Approximate values from a learned model for real and hypothetical materials.

ML-r²SCAN+rVV10 with HSE06 band edges run on tetragonal ZrO2(001)/tetragonal SrHCl(001) heterojunction finished: valence band discontinuity ΔE_v (positive if higher in ZrO2) = -1.8 eV
ML-r²SCAN run on rhombohedral ScThB2N [R3m] finished: bulk modulus K = 176 GPa